Neural-network predictions

- As12Ge7Te75W6 glass: ML-r2SCAN+rVV10 (remark: a learned potential made the glass) density (d) 5.6 g/cm³
- B16Ti15W69 glass: ML-r2SCAN (remark: a learned potential made the glass) density (d) 15.4 g/cm³